Crystal  Space group  System  Functional  Remark  Result
a-Nb0.8In0.2O2.3 on top of 4H-SiC  -  -  ML-r2SCAN with hybrid band edges  a learned potential made the glass; this method failed a lab check  ΔE_c (Nb0.8In0.2O2.3 relative to 4H-SiC) -0.23 eV
amorphous 27.4In2O3·42WO3·30.6ZnO  -  -  ML-r2SCAN+rVV10  a learned potential made the glass  modulus of elasticity 73 GPa
Fe2Ti2O7  C2/m  -  ML-r2SCAN+U  -  estimated bandgap energy 2.81 eV
TaSn2 on Si(111)  -  -  ML-r2SCAN with HSE06 band edges  this method failed a lab check  n-type Schottky barrier height 0.55 eV
TiSi2 (titanium disilicide)  P6222  Si–Ti exchange defect, charge: 0  ML-r2SCAN meta-GGA  -  E_f (close antisite pair) 3.82 eV
rubidium dysprosium calcium selenide RbDyCaSe3  Cmcm  -  ML-r2SCAN+rVV10  -  B_0 34.8 GPa
Ga2Te5 (digallium pentatelluride)  Cmc21  chlorine substitutional on tellurium (ClTe), in the growth regime where the defect forms most readily  ML-r2SCAN+rVV10 with HSE06 band edges  further charges may be stable  defect formation enthalpy with the Fermi energy at midgap 0.75 eV
PbF2(111)/GaAs(110) heterojunction  -  -  ML-r2SCAN+rVV10 with HSE06 band edges  -  valence band step from GaAs to PbF2 -3.32 eV
LaNiPdZn intermetallic  R3m  -  ML-r2SCAN meta-GGA  -  ω_p 4.21 eV
amorphous SiO2/HfO2 with an oxide layer of 75% Ta and 25% Ho  -  -  ML-r2SCAN meta-GGA  a learned potential made the glass; this method failed a lab check; the HfO2 is largely crystalline  ΔVt -0.132 V
Au(111)/Ta2C(01−12)  -  -  ML-r2SCAN+rVV10  this method failed a lab check  ideal work of separation 3.46 J/m^2
AgCdAlSe3  Cc  -  ML-r2SCAN meta-GGA  -  heat of formation -0.72 eV atom⁻¹